Estimates from a network trained on simulations for real and hypothetical materials

Within ML-r²SCAN+rVV10, amorphous Zr74P26 oxide (remark: a learned potential made the glass) is found to have a formation energy of -3.34 eV/atom.
Within ML-r²SCAN, NaAlSeS (R3) is found to have a hole mass of 2.40 m_e.
the (010) Be2AlSbTe2 surface (Pmmm) was studied in ML-r²SCAN+rVV10, where its ionization energy equals 4.89 eV.
Within ML-r²SCAN, the (010) surface of Ca3Ag3In8 (Immm) is found to have a work function of 3.92 eV.
Within ML-r²SCAN+rVV10 with HSE06 band edges, a substitutional P impurity at the Se site (P(Se)) in AlSe2 (Cm) (in the growth that favours it most) (remark: further charges may be stable) is found to have a formation energy with Fermi level in mid gap of 0.98 eV.
Within ML-r²SCAN+rVV10 with HSE06 band edges, a missing Rb atom (v(Rb)) in Rb3Nd3Zr2Bi4S16 (P-1) (in the growth that favours it most) (remark: further charges may be stable) is found to have a formation energy with Fermi level in mid gap of 0.35 eV.
PbSnO3/LaSc0.75Al0.25O3 on LaInO3(001) was studied in an ML model of a dielectric-dependent hybrid + spin-orbit coupling (remark: this method failed a lab check), where its electron barrier from the first layer into the second equals 2.66 eV.
Ga vacancy in GaAl2As3 (Cc) (in the growth that favours it most) was studied in ML-r²SCAN with HSE06 band edges (remark: further charges may be stable), where its formation energy with Fermi level in mid gap equals 2.70 eV.